Machine-learning estimates, not calculations

| formula | space group | system | theory | complex binding energy (positive = bound) for neutral defects [eV] |
|---|---|---|---|---|
| monoclinic HfO2 | P21/c | N on O's site next to N on O's site | ML-HSE06 | 1.63 |